Estimated by a model fitted to DFT

beta-Ga2O3 (space group C2/m), complex of arsenic at a gallium site and a silicon atom occupying an oxygen site by estimated HSE06 => binding energy, neutral complex from neutral partners 1.97 eV
wurtzite GaN (space group P63mc), Li_i-O_i complex by estimated HSE06 => binding energy, neutral complex from neutral partners 1.1 eV
zinc-blende GaP, vacant P site paired with one Lu atom in place of a host Ga atom at nearest-neighbour distance by ML-predicted HSE06 => neutral-state association energy 0.97 eV
monoclinic HfO2 (space group P21/c), Hf monovacancy and a vacancy left by a missing Hf atom on neighbouring sites by surrogate HSE06 => pair binding energy for a Fermi level at mid-gap -1.72 eV
4H-SiC (space group P63mc), B on C's site next to interstitial F by estimated HSE06 => energy lowering upon pairing, B_C(-1) + F_i(+1) → B_C–F_i(0) 1.9 eV
rutile GeO2 (space group P42/mnm), Cl_O-Na_i complex by ML-HSE06 => binding energy associated with Cl_O(+1) + Na_i(+1) → Cl_O–Na_i(+2) -0.23 eV
Hf0.5Zr0.5O2 in hafnia's polar orthorhombic form, with Hf and Zr in alternate (001) planes, complex of Br on the O site and C on the Hf site by ML-estimated HSE06 => binding energy (attraction positive) for Br_O(+1) + C_Hf(+2) → Br_O–C_Hf(+3) 2.14 eV
alpha-SnO (space group P4/nmm), single Ga atom replacing Sn as a nearest neighbour of Si substituting for Sn by ML-estimated HSE06 => binding energy evaluated at the valence band's top 0.15 eV
2H-MoS2 (space group P63/mmc), S vacancy next to the Co_i defect by ML-estimated HSE06 => binding energy associated with v_S(-1) + Co_i(+1) → v_S–Co_i(0) 1.21 eV
cubic diamond (C), first-neighbour pair formed by one Na atom in an interstitial position and a single Al atom replacing C by ML-HSE06 => complex binding energy for total charge 0 1.3 eV
bixbyite Sc2O3, 1NN complex of the Te_O substitutional defect with a single Sn atom replacing Sc by ML-HSE06 => charge-conserving binding energy for Sn_Sc(-1) + Te_O(-2) → Sn_Sc–Te_O(-3) 0.58 eV
germanium, K interstitial beside a Ga_Ge substitution by ML-estimated HSE06 => Fermi-level-dependent binding energy at mid-gap 0.42 eV
hexagonal La2O3, first-neighbour pair formed by substitutional Ti on the La site and Sn occupying one La site by ML-HSE06 => complex binding energy for total charge -2 0.19 eV
rhombohedral perovskite LaAlO3, interstitial Cr next to interstitial Cr by surrogate HSE06 => binding energy (positive if they attract) (Cr_i(+3) + Cr_i(+3) → Cr_i–Cr_i(+6)) -0.94 eV
cubic BAs (space group F-43m), interstitial hydrogen beside calcium at a boron site by ML-predicted HSE06 => binding energy associated with Ca_B(-1) + H_i(+1) → Ca_B–H_i(0) 1.57 eV
rock-salt MgO, one Na atom in an interstitial position immediately neighbouring C occupying one Mg site by ML-estimated HSE06 => binding energy (positive if they attract) (C_Mg(-3) + Na_i(+1) → C_Mg–Na_i(-2)) 2.45 eV
alpha-Al2O3 (space group R-3c), Fe on Al's site next to Lu on Al's site by estimated HSE06 => binding energy (positive if they attract) (between neutral defects) 0.16 eV
monoclinic ZrO2 (space group P21/c), N_O-W_Zr pair by ML-estimated HSE06 => charge-conserving binding energy for N_O(+2) + W_Zr(+2) → N_O–W_Zr(+4) -0.43 eV
zinc-blende AlAs, Hf on Al's site next to W on Al's site by surrogate HSE06 => energy gain upon Hf_Al(+1) + W_Al(+2) → Hf_Al–W_Al(+3) -0.52 eV
tetragonal SrTiO3, As substituting for Ti paired with Sc on the Ti site by surrogate HSE06 => binding energy when E_F lies at the host's own trapped hole's level -0.04 eV
orthorhombic Si2N2O, nearest-neighbor pair of a Be atom at an interstitial site and Cl on the O site by ML-estimated HSE06 => binding energy in the neutral charge state 1.05 eV
quartz (SiO2) (space group P3221), nearest-neighbour pair of substitutional Li on the Si site and substitutional Zr on the Si site by ML-HSE06 => binding energy of the neutral pair 1.69 eV
bulk 2H-WS2, complex of interstitial Fe and a Li_i interstitial by ML-HSE06 => binding energy with pair and constituents neutral 0.12 eV
wurtzite ZnO, Ni interstitial beside substitutional B on the Zn sublattice by ML-predicted HSE06 => binding energy in the neutral charge state 0.61 eV